Learned estimates of DFT results for real and hypothetical materials.

[ML-r2SCAN] La₆Mg₃Zr₇C₅ (R32, no. 155): incompressibility = 66 GPa
[ML-r2SCAN+U] EuCu₃Ac₄O₁₂ (Im-3, no. 204): incompressibility = 141 GPa
[ML-r2SCAN] YNiGe₃ (Cmmm, no. 65): incompressibility = 108 GPa
[ML-r2SCAN] Ti40TlGa7Sb16 (P1): incompressibility = 119 GPa
[ML-r2SCAN] Y₂Pt₃AgAl₄ (P-4m2, no. 115): incompressibility = 127 GPa
[ML-r2SCAN] Ti₂Fe₂NiSi (Cmcm, no. 63): incompressibility = 167 GPa
[ML-r2SCAN] VZnGaMg (I-4m2, no. 119): incompressibility = 86 GPa
[ML-r2SCAN] SbO₂F (P4/mmm, no. 123): incompressibility = 155 GPa
[ML-r2SCAN+rVV10] ordered SnTe₀.₅Se₀.₂₅S₀.₂₅ (I4/mmm, no. 139): incompressibility = 51.1 GPa
[ML-r2SCAN] SrLa₈Pd₄ (I4/m, no. 87): incompressibility = 32.7 GPa
[ML-r2SCAN] LuAg₂ScO₄ (P-3m1, no. 164): incompressibility = 130 GPa
[ML-r2SCAN+rVV10] Ag₄Bi₇As₈ (P2₁/m, no. 11): incompressibility = 52 GPa
[ML-r2SCAN] ordered Mg₀.₅Zn₀.₅P₂ (F222, no. 22): incompressibility = 62 GPa
[ML-r2SCAN] LaAg₂Sn₂ (I4/mmm, no. 139): incompressibility = 73 GPa
[ML-r2SCAN] Sr₂Rh₂Zn₃ (C2/m, no. 12): incompressibility = 63 GPa
[ML-r2SCAN] CaO₂ (P3₁21, no. 152): incompressibility = 97 GPa